Estimated by a model fitted to DFT

ML-r²SCAN+rVV10 run on CuAl2-structured W2B(101)–Co(0001) interface (remark: this method has passed no lab check, and failed one on pairs that react) finished: ideal work of separation (W_sep) = 5 J/m2